Formula & Space group & Case & Functional & Remark & IP [eV] \\
\hline
orthorhombic NaAuS & Ccc2 & (1 0 0)-oriented surface & ML-DFT-r2SCAN & - & 4.30 \\
CsRbSn2P2 & P21/m & (100) surface & ML-r2SCAN+rVV10 & - & 2.35 \\
cubic Cd$_3$ZnS$_4$ & P$\bar{4}$3m & (1 0 0)-oriented surface & ML-r2SCAN+rVV10 & - & 5.87 \\
DyGaTeO6 & Pna21 & (310) surface & ML-DFT-r2SCAN & 4f levels left out & 6.62 \\
CaTiO3 & Pnma & (100) surface & ML-DFT-r2SCAN & - & 6.64 \\
monoclinic Al$_{31}$Ge$_{16}$BS$_{16}$ & P2 & (1 1 0)-oriented surface & ML-DFT-r2SCAN & - & 5.04 \\
cubic magnesium peroxide & Pa$\bar{3}$ & (1 0 0)-oriented surface & ML-DFT-r2SCAN & - & 5.89 \\
orthorhombic aluminum titanate & Cmcm & (0 1 1)-oriented surface & ML-r2SCAN+U & - & 7.13 \\
rhombohedral GdBiSe$_3$ & R3m & (01$\bar{1}$8)-oriented surface & ML-DFT-r2SCAN & - & 5.37 \\
monoclinic Rb$_2$Y$_2$Bi$_2$Mo$_2$O$_{15}$ & P2$_1$/c & (1 0 $\bar{2}$)-oriented surface & ML-DFT-r2SCAN & - & 5.78 \\
tetragonal In$_2$SnS & I$\bar{4}$2d & (1 1 0)-oriented surface & ML-DFT-r2SCAN & - & 4.79 \\
CuHfO3 & Pmma & (001) surface & ML-r2SCAN+U+rVV10 & - & 6.67 \\